According to ML-r²SCAN, Au2Sb in C2/m, no. 12 has an imaginary permittivity ε″ at 633 nm of 21.